Surrogate-model predictions

* Ta2C (01-11)/CoGe (100): ML-predicted r²SCAN+rVV10 W_sep 3.87 J m-2
* LaCuO3 (01-12)/TiC (100): ML-predicted r²SCAN+rVV10 W_sep 3.1 J m-2